Surrogate-model predictions

ferroelectric orthorhombic HfO2, C_Hf-Lu_Hf complex
functional: ML-HSE06
complex binding energy, C_Hf(-2) + Lu_Hf(-1) → C_Hf–Lu_Hf(-3): 0.05 eV

diamond cubic Si [Fd-3m], substitutional Nb on the Si sublattice beside a C atom occupying a Si site
functional: ML-estimated HSE06
pair binding energy for a Fermi level at the conduction band's bottom: 0.5 eV

diamond-cubic Ge, Bi_Ge-N_i pair
functional: ML-HSE06
association energy for Bi_Ge(+1) + N_i(-1) → Bi_Ge–N_i(0): 0.75 eV

4H-SiC, first-neighbour pair formed by substitutional Ta on the Si site and the Fe interstitial
functional: ML-estimated HSE06
binding energy evaluated at mid-gap: 0.17 eV